{"formula": "BiPt3O4", "sg": "No. 223", "case": "neutral v_{O}, O-rich", "xc": "ML-r²SCAN", "E_form [eV]": 1.6}
{"formula": "FeScTeO6", "sg": "Cm", "case": "neutral O vacancy, O-rich", "xc": "ML-r2SCAN+U", "E_form [eV]": 2.5}
{"formula": "TaMnV3Sn", "sg": "Cc", "case": "neutral Ta vacancy, Ta-rich", "xc": "ML-r²SCAN", "E_form [eV]": 3.0}
{"formula": "CsSc22C17", "sg": "P-1", "case": "neutral Sc vacancy, Sc-rich", "xc": "ML-r²SCAN", "E_form [eV]": 3.8}
{"formula": "Ti2VSn", "sg": "No. 225", "case": "neutral Va_{Sn}, Sn-rich", "xc": "ML-r²SCAN", "E_form [eV]": 3.5}
{"formula": "Al2GeTe", "sg": "No. 115", "case": "neutral v_{Al}, Al-rich", "xc": "ML-r2SCAN+rVV10", "E_form [eV]": 2.4}
{"formula": "GdBi2O4F", "sg": "No. 123", "case": "neutral v_{Gd}, Gd-rich", "xc": "ML-r²SCAN", "E_form [eV]": 13.7}
{"formula": "Co3Al2Cr3O12", "sg": "No. 230", "case": "neutral v_{O}, O-rich", "xc": "ML-r2SCAN+U", "E_form [eV]": 4.6}
{"formula": "V5Ga3", "sg": "No. 206", "case": "neutral Va_{Ga}, Ga-rich", "xc": "ML-r²SCAN", "E_form [eV]": 2.8}
{"formula": "Ca2Rh3Au", "sg": "No. 166", "case": "neutral v_{Rh}, Rh-rich", "xc": "ML-r²SCAN", "E_form [eV]": 1.4}
{"formula": "Lu2MnSe4", "sg": "P63mc", "case": "neutral Se vacancy, Se-rich", "xc": "ML-r2SCAN+rVV10", "E_form [eV]": 4.2}
{"formula": "La2PtO5", "sg": "No. 84", "case": "neutral v_{La}, La-rich", "xc": "ML-r²SCAN", "E_form [eV]": 11.9}